Machine-learning estimates, not calculations

{"compound": "orthorhombic SiSe2(010) deposited on monoclinic As2Se3(010)", "method": "ML-r²SCAN+rVV10", "work of separation W_sep [J m-2]": 0.22}
{"compound": "CsCl-type YAg(110) deposited on body-centered cubic V(111)", "method": "ML-r²SCAN+rVV10", "work of separation W_sep [J m-2]": 3.06}
{"compound": "orthorhombic TiSi(210) deposited on cubic LaPb3(100)", "method": "ML-r²SCAN+rVV10", "work of separation W_sep [J m-2]": 1.78}
{"compound": "tetragonal Ti5Se4(100) deposited on trigonal MgCl2(0001)", "method": "ML-r²SCAN+rVV10", "remark": "this method failed a lab check: work of separation", "work of separation W_sep [J m-2]": 0.15}
{"compound": "hexagonal TaSi2(10-10) deposited on rhombohedral Ni3C(10-14)", "method": "ML-r²SCAN+rVV10", "work of separation W_sep [J m-2]": 5.48}
{"compound": "hexagonal MoP(10-11) deposited on orthorhombic TiGe2(001)", "method": "ML-r²SCAN+rVV10", "work of separation W_sep [J m-2]": 3.53}
{"compound": "rhombohedral CaUO4(01-12) deposited on tetragonal K2MgH4(001)", "method": "ML-r²SCAN+rVV10", "work of separation W_sep [J m-2]": 0.44}
{"compound": "film of Rh(111) on VC(001)", "method": "ML-r²SCAN+rVV10", "remark": "this method has passed no lab check, and failed one on pairs that react", "work of separation W_sep [J m-2]": 3.5}
{"compound": "tetragonal Ta4N5(001) deposited on cubic TaN(100)", "method": "ML-r²SCAN+rVV10", "work of separation W_sep [J m-2]": 2.48}
{"compound": "film of Cu(001) on RhSi(110)", "method": "ML-r²SCAN+rVV10", "remark": "this method has passed no lab check, and failed one on pairs that react", "work of separation W_sep [J m-2]": 2.94}
{"compound": "cubic LaMg(110) deposited on rhombohedral ScAlCO(01-12)", "method": "ML-r²SCAN+rVV10", "remark": "this method failed a lab check: work of separation", "work of separation W_sep [J m-2]": 1.5}
{"compound": "Pm-3m ScAl3(100) on Pm-3m SrTiO3(110)", "method": "ML-r²SCAN+rVV10", "remark": "this method failed a lab check: work of separation", "work of separation W_sep [J m-2]": 1.48}
{"compound": "P63/mmc MoSe2(0001) on Pbca PdSe2(001)", "method": "ML-r²SCAN+rVV10", "work of separation W_sep [J m-2]": 0.33}
{"compound": "hexagonal LiPd(10-10) deposited on cubic ScAl3(100)", "method": "ML-r²SCAN+rVV10", "work of separation W_sep [J m-2]": 3.55}
{"compound": "body-centered cubic Nb(100) deposited on cubic TaN(100)", "method": "ML-r²SCAN+rVV10", "work of separation W_sep [J m-2]": 2.83}
{"compound": "Cmcm ScGe(111) on Fd-3m Si(111)", "method": "ML-r²SCAN+rVV10", "remark": "this method failed a lab check: work of separation", "work of separation W_sep [J m-2]": 2.31}
{"compound": "Cmcm HfSi2(021) on I4/mmm La2BiO2(101)", "method": "ML-r²SCAN+rVV10", "work of separation W_sep [J m-2]": 1.47}
{"compound": "cubic HfW2(110) deposited on monoclinic HfSe3(001)", "method": "ML-r²SCAN+rVV10", "remark": "this method failed a lab check: work of separation", "work of separation W_sep [J m-2]": 2.68}
{"compound": "rhombohedral Sb2Te2Se(0001) deposited on zircon-type CaCrO4(100)", "method": "ML-r²SCAN+rVV10", "work of separation W_sep [J m-2]": 0.31}
{"compound": "tetragonal PdHg(101) deposited on trigonal SiO2(10-10)", "method": "ML-r²SCAN+rVV10", "remark": "this method failed a lab check: work of separation", "work of separation W_sep [J m-2]": 1.34}
{"compound": "P63/mcm Zr5Al3C(0001) on P6/mmm YCu5(0001)", "method": "ML-r²SCAN+rVV10", "work of separation W_sep [J m-2]": 3.38}
{"compound": "tetragonal AlInP2(112) [zincblende (110)] deposited on orthorhombic HfGeTe4(010)", "method": "ML-r²SCAN+rVV10", "work of separation W_sep [J m-2]": 0.37}
{"compound": "rhombohedral PtTe(0001) deposited on orthorhombic YF3(101)", "method": "ML-r²SCAN+rVV10", "remark": "this method failed a lab check: work of separation", "work of separation W_sep [J m-2]": 0.28}
{"compound": "Im-3m Li(110) on I41/amd YVO4(110)", "method": "ML-r²SCAN+rVV10", "remark": "this method failed a lab check: work of separation", "work of separation W_sep [J m-2]": 1.26}